Estimated by a model fitted to DFT

P42/nmc HgI2(001) on I4/mmm Ca4Sb2O(001) by ML-estimated r2SCAN+rVV10 => ideal work of separation 0.4 J/m2
cubic Ag3PO4(110) grown on cubic LiBr(100) by ML-estimated r2SCAN+rVV10 => ideal work of separation 0.6 J/m2
hexagonal Pt2B(10-10) grown on trigonal Sc2C(0001) by ML-estimated r2SCAN+rVV10 => ideal work of separation 4.3 J/m2
CaO(110) (rock salt structure) covered by Ta(110) by ML-estimated r2SCAN+rVV10 (remark: this method failed a lab check: a work of adhesion's change between two substrates) => ideal work of separation 1.9 J/m2